Machine-learning estimates, not calculations

When migration of interstitial I in Al2O3 [R-3c] (corundum, charge +1) is calculated with estimated r2SCAN, the diffusion barrier is 1.66 eV.
When interstitial vanadium diffusion in disilicon dinitride oxide [Cmc2_1] (orthorhombic, q = +1) is calculated with estimated hybrid DFT (HSE06), the migration barrier is 0.5 eV.
We ran ML-predicted r2SCAN on I in interstitial configuration carrying total charge +3 in GaN [P63mc] (wurtzite) and found that its hopping barrier for long-range diffusion is 1.52 eV.
We ran estimated r2SCAN on C migration by the interstitial mechanism in ZnO [P63mc] (wurtzite, charge 0) and found that its migration barrier is 1.48 eV.